Estimates, from a fitted model

Columns: ML-estimated formation enthalpy [eV/at.]; ML-estimated volume per atom [Å³]; ML-estimated Debye temperature Θ_D [K]
Fe7La3 [Pnma] | 0.00, 18.4, 223
InAg₁₂Ge₃BrO₁₃ | -0.85, 15.3, 207
Ca₀.₉₇Zn₀.₀₃O | -3.25, 13.8, 634
Mg₃PrH₃O₆ | -2.50, 9.8, 523
PI₅ (phosphorus pentaiodide) | -0.08, 41, 97.0
BaLi₆O₄ | -2.20, 10.8, 562
TbFO [P4/nmm] | -4.19, 13.5, 401
ZrSn₂S₄ | -1.03, 24, 229